Output of a DFT surrogate for possibly hypothetical materials:

[ML-r2SCAN] RbBaAg3Te3 (space group I-42d): predicted VBM–CBM gap = 1.22 eV
[ML-TASK] Sn₄CdMg₃Cs₈O₁₆ (space group P1̄): predicted VBM–CBM gap = 4.28 eV
[ML-PBEsol] Sn₆MgLiCu₂C₆ (space group P312): predicted VBM–CBM gap = 0.00 eV
[ML-r2SCAN] RuFeCo14 (space group P4/mmm): predicted VBM–CBM gap = 0.00 eV
[ML-r²SCAN+rVV10] NdSbO4 (space group P21/c) (remark: 4f levels left out): predicted VBM–CBM gap = 3.49 eV
[ML-r2SCAN] Ba6ScGe9Bi4Pd7 (space group C2/m): predicted VBM–CBM gap = 0.00 eV
[ML-r2SCAN] Rh₂Ni₂Ti₃Sb₄ (space group Pm): predicted VBM–CBM gap = 0.00 eV
[ML-r2SCAN] Pb₂Ni₃S₂ (space group Pmmn): predicted VBM–CBM gap = 0.00 eV
[ML-vdW-DF3-opt2] Hf3ICl2 (space group P4/mmm): predicted VBM–CBM gap = 0.00 eV
[ML-r2SCAN] Zn₆La₂Sr (space group P6/mmm): predicted VBM–CBM gap = 0.00 eV
[ML-r2SCAN] Ta5W17Ge2 (space group P4mm): predicted VBM–CBM gap = 0.00 eV
[ML-PBEsol] ScHfCa₂SbP₂O₁₃ (space group Cm): predicted VBM–CBM gap = 3.18 eV
[ML-r2SCAN] WGaMn₇Ti₇ (space group Pmmn): predicted VBM–CBM gap = 0.00 eV
[ML-r2SCAN] cobalt monophosphide (space group Pbca): predicted VBM–CBM gap = 0.00 eV
[ML-r2SCAN] ScGeMnPt (space group F4̄3m): predicted VBM–CBM gap = 0.00 eV
[ML-r2SCAN] Zn₅Cu₄Ag₂ (space group Fmmm): predicted VBM–CBM gap = 0.00 eV
[ML-r2SCAN] MgIrBi (space group Fddd): predicted VBM–CBM gap = 0.00 eV
[ML-vdW-DF3-opt2] Pt₂La₇S₂ (space group R3): predicted VBM–CBM gap = 0.00 eV
[ML-r2SCAN] CuZnSc (space group Amm2): predicted VBM–CBM gap = 0.00 eV
[ML-r2SCAN] ZnNi₂V (space group Pmmm): predicted VBM–CBM gap = 0.00 eV
[ML-r2SCAN] Sr₄Cu₆Sn₂Sb₇Pt₂ (space group C2/m): predicted VBM–CBM gap = 0.00 eV
[ML-r2SCAN] TiHfAg₂O₅ (space group Cmcm): predicted VBM–CBM gap = 2.02 eV
[ML-r2SCAN] VTa₆₃N₆₄ (space group Fm3̄m): predicted VBM–CBM gap = 0.00 eV
[ML-r²SCAN+rVV10] RhPtBr₇ (space group Cm): predicted VBM–CBM gap = 1.05 eV
[ML-r²SCAN+U] NiZn₂O₄ (space group Imma): predicted VBM–CBM gap = 0.20 eV
[ML-PBEsol] Pb2SnAs2 (space group R-3m): predicted VBM–CBM gap = 0.00 eV
[ML-r²SCAN+rVV10] AlHgRb₂Br₅ (space group I4mm): predicted VBM–CBM gap = 3.42 eV
[ML-r²SCAN+rVV10] Sc(CH₂Br₅)₂·4H₂O (space group P1̄): predicted VBM–CBM gap = 2.04 eV
[ML-r2SCAN] Cu₂ZrGd₃Ge₂B₁₂ (space group R3m): predicted VBM–CBM gap = 0.00 eV
[ML-r2SCAN] Zr₇Ti₂N₁₀ (space group R3̄m): predicted VBM–CBM gap = 0.00 eV
[ML-r2SCAN] Si₂Cu₃Ga (space group P3̄m1): predicted VBM–CBM gap = 0.00 eV
[ML-r2SCAN] PbAl₁₁ScYDy (space group Imm2) (remark: 4f levels left out): predicted VBM–CBM gap = 0.00 eV